These calculated values have been blurred a little, so none is exact

crystal, symmetry, system, functional, result
HfZrO4, Pc, "Si on Hf's site next to Ta on Hf's site, an ordered alloy", approximate HSE06, binding energy when E_F lies at mid-gap 0.62 eV
low quartz (SiO2), -, N occupying one O site adjacent to substitutional B on the Si site, approximate HSE06, binding energy (positive if they attract) (B_Si(0) + N_O(+1) → B_Si–N_O(+1)) 2.86 eV
HfO2, -, "Si substituting Hf and migrating via a Hf vacancy [-4], monoclinic", approximate r2SCAN, migration barrier (along [1 -1 -1]) 4.67 eV
diamond cubic Si, Fd-3m, one Al atom in place of a host Si atom and the Si monovacancy side by side, approximate HSE06, location of ε(0/-1) above the valence band edge 0.36 eV